Within ML-DFT-HSE06, CdSc2ZrS6 [R3, rhombohedral] is found to have an estimated band-gap energy of 2.38 eV.
MgGa2SiP4 [I-42m] was studied in ML-evGW0, where its estimated band-gap energy equals 2.51 eV.
Sr2Hf2V6ZnO21 [Cc, monoclinic] was studied in ML-DFT-HSE06, where its estimated band-gap energy equals 2.48 eV.
Within ML-DFT-HSE06, Cs3LaNb2O8 [P-3m1] is found to have an estimated band-gap energy of 5.94 eV.
La2SCl2O4 [P-3m1, trigonal] was studied in ML-DFT-HSE06, where its estimated band-gap energy equals 5.08 eV.
Within ML-DFT-HSE06, HfZr2NbO [Pmn21] is found to have an estimated band-gap energy of 0.00 eV.
Within ML-DFT-HSE06, Pb2TmSbO6 [C2/c] (remark: 4f levels left out) is found to have an estimated band-gap energy of 3.82 eV.
Within ML-DFT-HSE06, Rb5OsNp4OF29 [P1, triclinic] is found to have an estimated band-gap energy of 2.48 eV.